Ba0.5Pb0.5Sn0.5Ti0.5O3/PbZr0.25Ge0.75O3 on Ba0.5Pb0.5Sn0.5Ti0.5O3(001) by an ML model of a dielectric-dependent hybrid with spin–orbit coupling (remark: this method failed a lab check) -> CBM of the second layer relative to the first layer -0.52 eV
KMg4ScO6 (R-3m, No. 166), temperature: 300 by ML-DFT (r2SCAN) -> isotropic average of the lattice thermal conductivity tensor at 300 K without isotopic disorder (phonon Boltzmann equation, r2SCAN meta-GGA) 20.5 W/(m K)
Cs2VSe3 (P-1, No. 2) by ML-hybrid DFT (HSE06) -> predicted E_gap 2.05 eV
Nb4Si3 (C2/c, No. 15) by ML-DFT (r2SCAN) -> Drude plasma frequency 2.95 eV
ordered Ga0.75Al0.25As (I-42m, No. 121), Si(Al) defect by ML-hybrid DFT (HSE06) (remark: further charges may be stable) -> ε(+/0) − E_v 1.70 eV
Li3MgNpCdO6 (C2/m) by ML-DFT (r2SCAN) -> hole effective mass 12.1 m_0
Y4TiP4 (I4/m, No. 87), (Y_Ti + Ti_Y) defect complex, charge: 0 by ML-DFT (r2SCAN) -> site-exchange energy for two neighboring atoms 1.44 eV
Nb3Pt on ZnO(0001) by ML-r2SCAN with HSE06 band edges (remark: this method failed a lab check) -> barrier height Φ_Bn -0.68 eV
Ba2TiTaO6 (Fm-3m), (100) surface by ML-DFT (r2SCAN) -> specific surface energy 1.26 J m⁻²
C11H9F2NO3 (P21/c), (011) surface by an ML model of the study of adsorption in HSE06 (starting from r2SCAN+rVV10's structures) -> CO adsorption energy (HSE06) -0.04 eV
Zn2TeWO6 (P-43m) by ML-DFT (r2SCAN) -> hole effective mass 3.7 m_0
CuGa2AsS2 (I-4m2), (001) surface, from the bulk band edges by ML-r2SCAN+rVV10 -> E_vac − E_VBM 4.78 eV